Throughout this document, values are a machine-learned model's estimates of what the named functional would produce, not calculations or measurements. Some random noise has been added.

With the surrogate HSE06 functional, the binding energy (neutral defects, isolated defects minus complex) for Ti on Si's site next to interstitial Mo in diamond cubic Si (Fd-3m) works out to about 1.33 eV.
The surrogate HSE06 number for the binding energy for neutral pair from neutral constituents (positive if bound) of B on Ge's site next to interstitial Cr in zinc-blende SiGe (F-43m, an ordered alloy) is about 1.2 eV.
Method: surrogate HSE06; property: association energy (neutral pair from neutral constituents, isolated defects minus complex); structure: interstitial Cr next to interstitial Ni in zinc-blende SiGe (F-43m, an ordered alloy); value: about 0.5 eV.
We report the surrogate HSE06 neutral-interstitial binding energy for a cluster of two N substituted next to a vacancy in diamond cubic Si (Fd-3m) after capturing Pd at an interstitial site as about 2.7 eV.
System: Li at an interstitial site trapped by a vacancy decorated with four Al on adjacent substitutional sites in α-germanium; functional: surrogate HSE06; interstitial binding energy (relative to the existing neutral cluster and a distant neutral interstitial, positive if bound): 1.4 eV.
